Machine-learning estimates, not calculations

estimated r2SCAN+rVV10 gives R-3m B13C2(01-15) on P63/mmc Re(10-10) a work of separation of 5.36 J m-2.